Estimated by a model fitted to DFT

With ML-hybrid DFT (HSE06), we obtain for a zinc–carbon defect pair (ZnSi–CSi) in 3C-carborundum (space group No. 216) (remark: shallow levels aren't counted) a (0/+1) level relative to the valence band maximum of 0.03 eV.

With surrogate hybrid DFT (HSE06), we obtain for a beryllium–aluminum defect pair (BeHf–AlHf) in polar orthorhombic hafnium(IV) oxide (space group No. 29) (remark: shallow levels aren't counted) a (0/+1) level relative to the valence band maximum of 0.84 eV.